## C10H16N4O7Zn (P-1)
ML-PBE0 results
static permittivity: 4.5

## Y3OsO7 (I-4)
ML-HSE06 results
electronic permittivity: 4.6

## amorphous Sc0.7Zr0.3O1.65 on 3C-SiC
ML-r2SCAN with hybrid band edges results
remark: a learned potential made the glass; this method failed a lab check
electron barrier: 2.4 eV

## CaYB4C2 (R-3m)
ML-r²SCAN results
estimated band gap: 0.0 eV

## TaMn/amorphous hafnium oxide
ML-r²SCAN results
remark: a learned potential made the glass
unrelaxed work of separation: 3.2 J/m²

## MnAg6Sb (P4/mmm), (101) surface
ML-RPBE results
adsorption energy of OH by RPBE: 0.0 eV

## Fe4Hf3Nb (P4/mmm)
ML-r²SCAN results
plasma frequency: 3.7 eV

## largely disordered Os3La/amorphous hafnium oxide, with 4.5 interfacial O atoms per nm²
ML-r²SCAN results
remark: a learned potential made the glass; this method failed a lab check
effective work function: 3.9 eV

## amorphous Fe71Ge8B21 (at.%)
ML-r²SCAN results
remark: a learned potential made the glass; the modulus is about 15% above a fully relaxed glass's
Young's modulus: 166 GPa

## Nb (Pm-3n), dilute Fe solute
ML-r²SCAN results
heat of solution from its element: 0.2 eV

## β-Al0.5In0.25Ga1.25O3–β-(AlxGa1−x)2O3 (x = 0.25) heterointerface (substrate: β-AlLuO3(001))
an ML model of a dielectric-dependent hybrid+SOC results
remark: this method failed a lab check
electron barrier from the first layer into the second: 0.2 eV

## BrClCu (Cm)
ML-r2SCAN+U+rVV10 results
estimated band gap: 1.1 eV

## Th(HCl)(HNO3)15(XeCl2)14(NO3)XeCl3 (Cm)
ML-r2SCAN+D4 results
estimated band gap: 0.9 eV

## CaSi2Sb (P-1)
ML-r²SCAN results
resistivity at 300 K: 65 μΩ cm

## Al(001) on C(110) (diamond structure)
ML-r2SCAN+rVV10 results
remark: this method failed a lab check
work of separation: 4.0 J/m²

## AlCl4F2NaSr (Cm)
ML-r²SCAN results
bulk modulus: 29 GPa

## amorphous Si0.61Al0.34B0.05O0.88N0.61
ML-r2SCAN with HSE06's shift results
remark: a learned potential made the glass; this method failed a lab check
estimated Tauc gap: 5.3 eV

## Rb3MoO3F3 (R3)
ML-r²SCAN results
hole mass: 23 m_e

## NaTaO2 (P63/mmc), at 300 K
ML-r²SCAN results
isotopically pure lattice thermal conductivity: 42 W/(m K)

## Ta5Co3CuNi15 (P-3m1), (01-14) surface
ML-RPBE results
adsorption energy of CO by RPBE: -1.7 eV

## Sc10V7Mo3RuO44 (P-1), at 300 K
ML-r²SCAN results
isotopically pure lattice thermal conductivity: 2.7 W/(m K)

## Al2Pd3Sc (P4/mmm)
ML-r²SCAN results
plasma frequency: 5.9 eV

## BeLa3S7Ti (P63)
ML-r²SCAN results
static permittivity: 19

## Al14MoSb6 (Pmmm)
ML-r²SCAN results
energy of formation: 0.0 eV per atom

## CaHgTe2 (C2/m)
ML-r²SCAN results
mean lattice thermal conductivity with one isotope of each element at 300 K by the Boltzmann equation in r2SCAN: 0.9 W/(m K)

## Ca8Ir3O24Ta5 (Pm-3m)
ML-HSE06 results
estimated band gap: 1.8 eV

## I4/mcm Ni2B(101) on P4/mmm CrCa(110)
ML-r2SCAN+rVV10 results
remark: this method failed a lab check
work of separation: 3.0 J/m²

## (100)-oriented BHfN3Zr3 surface (Pm-3m)
ML-BEEF-vdW, on RPBE's structures results
adsorption energy of H by BEEF-vdW: -0.3 eV

## amorphous Si94Hf6 oxynitride with 24% N
ML-r2SCAN+rVV10 results
remark: a learned potential made the glass
formation energy: -2.5 eV/atom

## In2Se6Zn3 (R3), Sn-on-In substitution (SnIn)
ML-DD-RSH-CAM results
remark: further charges may be stable
transition level above valence band (+1/0): 2.0 eV

## CuHPO4 (R-3), O vacancy, in the growth that favours it most
ML-r2SCAN with HSE06 band edges results
remark: further charges may be stable
formation energy with Fermi level in mid gap: 2.1 eV

## titanium monoboride (001) grown on palladium(111)
ML-r2SCAN+rVV10 results
remark: this method failed a lab check
work of separation: 4.9 J/m²